Surrogate-model predictions

Calculations on the Be-As pair (Be_i–As_Hf) in monoclinic HfO2 with ML-predicted HSE06 yield a binding energy Eb (As_Hf^- + Be_i^0 → (As_Hf–Be_i)^-, > 0 is attractive) of 2.03 eV.